Machine-learning estimates, not calculations

Compound  Method  Remark  Ideal work of separation [J m-2]
BaF2 (111) (fluorite type) covered by Hf (0001)  surrogate r2SCAN+rVV10  this method failed a lab check: a work of adhesion's change between two substrates  0.84
I4_1/amd Sn (101)/I4/mmm TiAl3 (001)  surrogate r2SCAN+rVV10  -  2.36
Fm-3m Mg2Ge (111)/I4/mmm Bi2O2Te (103)  surrogate r2SCAN+rVV10  -  1.05
Pm-3m TmAu (111)/P3_121 GeO2 (10-10)  surrogate r2SCAN+rVV10  this method failed a lab check: work of separation  3.76
Pmmn RuB2(110) on Cc Cu2SiSe3(010)  surrogate r2SCAN+rVV10  this method failed a lab check: work of separation  1.78
Fm-3m Cu (110)/Im-3m Ta (110)  surrogate r2SCAN+rVV10  -  3.84
Fm-3m Cu (100)/Fd-3m LuIr2 (100)  surrogate r2SCAN+rVV10  -  3.63
Fd-3m LiGa (111)/Pm-3n Nb3Ge (100)  surrogate r2SCAN+rVV10  -  2.19
Pm-3m TmAu (110)/P6_3/mmc VP (10-10)  surrogate r2SCAN+rVV10  -  2.35
Pm-3m PrMg (110)/P4/mbm Nb3B2 (100)  surrogate r2SCAN+rVV10  -  2.83
F-43m TiPtGe (100)/Pm-3m BaZrO3 (100)  surrogate r2SCAN+rVV10  -  1.47
Al-terminated V2AlC (0001) (211 MAX type) covered by Ga (010)  surrogate r2SCAN+rVV10  this method has passed no lab check, and failed one on pairs that react  2.07
Pbca ZnAs(001) on Fm-3m GeTe(111)  surrogate r2SCAN+rVV10  -  0.52
R-3m HgIn (10-14)/Fd-3m LaMg2 (100)  surrogate r2SCAN+rVV10  -  2.28
Cmcm CaAg(111) on P-6m2 LiPd(10-10)  surrogate r2SCAN+rVV10  -  2.42
P21/m MoTe2(001) on Cmcm YGe(111)  surrogate r2SCAN+rVV10  -  0.75
Pm-3m PdCu3 (110)/Ia-3 Tm2O3 (110)  surrogate r2SCAN+rVV10  this method failed a lab check: work of separation  1.86
P4/mmm NbIr (101)/P4_2/nmc Nb4O5 (100)  surrogate r2SCAN+rVV10  -  4.17
Cmc2_1 MoP2 (010)/Pmmn Ag3Sn (100)  surrogate r2SCAN+rVV10  -  1.47
P3_121 BeF2 (10-11)/F-43m ZnSe (110)  surrogate r2SCAN+rVV10  -  0.29
Pnma NiSi (001)/P-4m2 AlInP2 (100) [zincblende (110)]  surrogate r2SCAN+rVV10  this method failed a lab check: work of separation  1.72
F-43m SiC (110)/Pnma GdGaO3 (001)  surrogate r2SCAN+rVV10  -  3.58
P4_2/mnm CoGa3 (001)/Imm2 Cu2GeTe3 (010)  surrogate r2SCAN+rVV10  -  1.26
P-6m2 LiPd (10-11)/Imm2 Cu2SnTe3 (121)  surrogate r2SCAN+rVV10  -  1.97
Fm-3m NaCl (100)/I4/mcm RbN3 (001)  surrogate r2SCAN+rVV10  -  0.28
P6_3/mmc Er (0001)/P6/mmm ScB2 (10-11)  surrogate r2SCAN+rVV10  -  2.93
Pm-3n V3Si (100)/Fm-3m Ni (100)  surrogate r2SCAN+rVV10  -  5.34
Fm-3m Au (110)/Fm-3m KCl (110)  surrogate r2SCAN+rVV10  this method failed a lab check: work of separation  0.49
P42/mnm MgF2(101) on P63/mmc LiO(0001)  surrogate r2SCAN+rVV10  -  0.38
Li3PO4 (110) (lithiophosphate type) covered by Mg (0001)  surrogate r2SCAN+rVV10  this method failed a lab check: a work of adhesion's change between two substrates  0.39
Pnma CaSnO3 (100)/Pnma SrHfO3 (001)  surrogate r2SCAN+rVV10  -  3.22
Fm-3m HfC (100)/Fm-3m Na2Te (110)  surrogate r2SCAN+rVV10  this method failed a lab check: work of separation  0.48